ML-r2SCAN+rVV10 predicts that amorphous ZrHfLaO<sub>x</sub> (Zr:Hf:La = 57:25:18) (remark: a learned potential made the glass) has a formation energy relative to the pure elements of -3.72 eV atom⁻¹.
ML-r2SCAN+rVV10 predicts that amorphous O–H (79 at.% O and 21 at.% H, 2.341 g/cc) (remark: a learned potential made the glass) has a formation energy relative to the pure elements of -0.67 eV atom⁻¹.
ML-r2SCAN+rVV10 gives amorphous Ta–Y–N–H (73 at.% Ta, 9 at.% Y, 14 at.% N and 4 at.% H, 2.348 g/cc) (remark: a learned potential made the glass) a formation energy relative to the pure elements of -0.12 eV atom⁻¹.
ML-r2SCAN+rVV10 predicts that amorphous titanium silicon zirconium oxide (Ti<sub>0.48</sub>Si<sub>0.35</sub>Zr<sub>0.17</sub>O<sub>2</sub>) (remark: a learned potential made the glass) has a formation energy relative to the pure elements of -3.22 eV atom⁻¹.
ML-r2SCAN+rVV10 gives amorphous Ge–Te–Se–S (50 at.% Ge, 16 at.% Te, 12 at.% Se and 22 at.% S) (remark: a learned potential made the glass) a formation energy relative to the pure elements of -0.07 eV atom⁻¹.
ML-r2SCAN+rVV10 gives amorphous Si51Al49 oxynitride with 16% N (remark: a learned potential made the glass) a formation energy relative to the pure elements of -2.71 eV atom⁻¹.
ML-r2SCAN+rVV10 predicts that amorphous aluminum lanthanum zirconium oxide (La/(Al+La+Zr) = 0.12, Zr/(Al+La+Zr) = 0.03) (remark: a learned potential made the glass) has a formation energy relative to the pure elements of -3.32 eV atom⁻¹.
ML-r2SCAN+rVV10 gives amorphous Hf–Sb–S (39 at.% Hf, 47 at.% Sb and 14 at.% S) (remark: a learned potential made the glass) a formation energy relative to the pure elements of -0.55 eV atom⁻¹.
ML-r2SCAN+rVV10 predicts that amorphous SiBCN (atomic ratio Si:B:C:N = 15:30:35:20, 2.535 g/cc) (remark: a learned potential made the glass) has a formation energy relative to the pure elements of -0.12 eV atom⁻¹.
ML-r2SCAN+rVV10 gives amorphous Ti41Ga33P26 oxide (remark: a learned potential made the glass) a formation energy relative to the pure elements of -2.69 eV atom⁻¹.
ML-r2SCAN+rVV10 predicts that amorphous HfBaAlO<sub>x</sub> (Hf:Ba:Al = 53:28:19) (remark: a learned potential made the glass) has a formation energy relative to the pure elements of -3.53 eV atom⁻¹.
ML-r2SCAN predicts that amorphous Zr–Ta–Si (57 at.% Zr, 20 at.% Ta and 23 at.% Si) (remark: a learned potential made the glass) has a formation energy relative to the pure elements of -0.30 eV atom⁻¹.
ML-r2SCAN predicts that amorphous Ca–Ta–B (80 at.% Ca, 6 at.% Ta and 14 at.% B) (remark: a learned potential made the glass) has a formation energy relative to the pure elements of 0.07 eV atom⁻¹.
ML-r2SCAN gives amorphous Fe–W–Ni (56 at.% Fe, 32 at.% W and 12 at.% Ni) (remark: a learned potential made the glass) a formation energy relative to the pure elements of 0.28 eV atom⁻¹.
ML-r2SCAN+rVV10 gives amorphous Na54Cu46 oxide (remark: a learned potential made the glass) a formation energy relative to the pure elements of -1.32 eV atom⁻¹.
ML-r2SCAN+rVV10 gives amorphous LaMgZnO<sub>x</sub> (La:Mg:Zn = 45:31:24) (remark: a learned potential made the glass) a formation energy relative to the pure elements of -2.96 eV atom⁻¹.